Calculated results with some random noise added

approximate HSE06 gives a vacant O site beside a vacant Hf site in monoclinic HfO2 (remark: v_Hf(-4) may not be converged) a fixed-charge binding energy (q = -2) of 3.42 eV.